# Neural-network predictions for materials that may not exist (not first-principles results)

Calculations on a neutral As monovacancy (VAs) in Cu3NaAs2 [C2/m] (As-rich) with ML-DFT-r2SCAN yield a ΔEf of 1.17 eV.

Calculations on a neutral Si monovacancy (VSi) in Al4Si2C5 [R-3m] (Si-rich) with ML-DFT-r2SCAN yield a ΔEf of 5.07 eV.

Calculations on a neutral O monovacancy (v_{O}) in V2InLi3O8 [P4332] (O-rich) with ML-DFT-r2SCAN yield a ΔEf of 4.68 eV.

With ML-DFT-r2SCAN, we obtain for a neutral O vacancy in La6MoO12 [R-3] (O-rich) a ΔEf of 4.58 eV.